A fitted model's guesses for materials that may not exist:

We ran ML-DFT (r2SCAN) on Mo2CrRu3 [Cmmm] and found that its ε2^inter(1.25 eV) is 54.5.
When La3PtY2 [R-3m] is calculated with ML-DFT (r2SCAN), the bulk/shear modulus ratio is 1.96.
We ran ML-r²SCAN+U on SrNiSi2O6 [C2/c] and found that its Debye temperature from the mean phonon frequency is 877 K.
We ran ML-r²SCAN shifted to the HSE06 gap on AgSbF6 (silver hexafluoroantimonate) [P42/mcm] and found that its photon energy hν at the 10 per micron onset of direct absorption is 5.47 eV.